ML estimates:

CaIn4Ge6 (I-42m)
functional: ML-DFT (r2SCAN)
bare plasma frequency ω_pl: 2.23 eV

francium bismuth fluoride (Fr2BiF) (#107)
functional: ML-r2SCAN+rVV10
shear modulus of elasticity: 5.9 GPa